Estimates, from a fitted model

For each compound: ML-estimated enthalpy of formation [eV/atom]; ML-estimated shear modulus G [GPa]; ML-estimated coefficient of linear thermal expansion [10⁻⁶/K]; ML-estimated thermal conductivity [W/(cm K)]
Na3GaN2: -0.33, 34.5, 21.7, 0.0481
Ta3Sm2RbO11: -3.29, 64, 8.6, 0.0145
Au2Fe6Mg2Hf3: -0.26, 64, 11.6, 0.098
Al2Ir: -0.83, 98, 9.9, 0.51
Mo2.89Pt1.11: -0.15, 103, 6.9, 0.156
Hg2Cs3NO6: -1.06, 8.7, 27.7, 0.0069
Se6Cl2O11: -0.81, 13.0, 26.9, 0.0205
V3Y11O24: -3.59, 70, 9.3, 0.0184
Eu2Cs3F7: -3.49, 14.8, 24.0, 0.0126
Ir6Br2S11: -0.46, 38.0, 10.4, 0.070
AgBr6Cs2La: -1.91, 8.2, 26.8, 0.00326
Ca2PtO3: -2.40, 64, 10.3, 0.0491
SbOI [Pnma]: -0.93, 14.6, 22.9, 0.0148
GaMn3Fe2: -0.13, 66, 15.7, 0.084
caesium pertechnetate (CsTcO4): -1.78, 7.7, 43.4, 0.0155
Al2GeS4F2: -1.70, 23.6, 12.2, 0.0270
Sr(AlH4)2 [P-3m1]: -0.25, 20.9, 15.7, 0.0430
PdK3F5: -2.55, 15.7, 28.6, 0.0173
Ni4Ce5: -0.35, 15.6, 14.2, 0.0125
RbNb0.25Ta0.75O2H2: -1.57, 24.7, 20.6, 0.0115
CuZnO2: -1.27, 43.5, 8.6, 0.064
Cu0.2Ni1.8SiO4: -2.07, 83, 9.1, 0.058
AsRuSe: -0.49, 98, 8.5, 0.109
TeO4 [C2/c]: -0.47, 34.6, 18.2, 0.106
Pr4ClNi: -0.74, 15.7, 16.0, 0.0078
InCsSb2O7: -1.78, 47.5, 8.2, 0.0245
BaBe3Zn3TeSe6: -1.01, 30.8, 10.7, 0.0149
MoTl2N4: 0.21, 19.9, 19.9, 0.0302
Na3FeN2: -0.26, 28.3, 22.0, 0.0451
CeAs2: -1.14, 45.5, 13.4, 0.0225
Ta2.99Sb1.01: -0.23, 90, 7.5, 0.091
NaYbCs2Br6: -2.13, 9.1, 29.7, 0.0073